# Approximate values from a learned model for real and hypothetical materials (not simulated directly)

With ML-r2SCAN+rVV10, we obtain for single-layer GaS on a ZrC(100) electrode an unrelaxed W_sep of 0.5 J m⁻².
With ML-r2SCAN+rVV10, we obtain for monolayer arsenene on Pb(110) an unrelaxed W_sep of 0.4 J m⁻².
Calculations on single-layer ZrS2 on a Ta(111) electrode with ML-r2SCAN+rVV10 yield an unrelaxed W_sep of 3.0 J m⁻².
Calculations on single-layer WS2 on a Tl(10-10) electrode with ML-r2SCAN+rVV10 yield an unrelaxed W_sep of 0.4 J m⁻².
With ML-r2SCAN+rVV10, we obtain for single-layer α-In2Se3 (tetrahedral In down) on a CoSi2(111) electrode an unrelaxed W_sep of 0.3 J m⁻².
Calculations on monolayer BiOBr on Tl(10-10) with ML-r2SCAN+rVV10 yield an unrelaxed W_sep of 0.3 J m⁻².
Calculations on single-layer phosphorene on a Zn(10-10) electrode with ML-r2SCAN+rVV10 yield an unrelaxed W_sep of 0.5 J m⁻².
With ML-r2SCAN+rVV10, we obtain for single-layer InSe on a Pb(100) electrode an unrelaxed W_sep of 0.3 J m⁻².
Calculations on single-layer α-In2Se3 (tetrahedral In down) on a Sc(10-10) electrode with ML-r2SCAN+rVV10 yield an unrelaxed W_sep of 6.5 J m⁻².
With ML-r2SCAN+rVV10, we obtain for monolayer GaTe on AuIn2(111) an unrelaxed W_sep of 0.3 J m⁻².
Calculations on single-layer MoSSe (Se side down) on a VTe2 electrode with ML-r2SCAN+rVV10 yield an unrelaxed W_sep of 0.3 J m⁻².
Calculations on single-layer ZrS3 on an Os(10-10) electrode with ML-r2SCAN+rVV10 yield an unrelaxed W_sep of 4.1 J m⁻².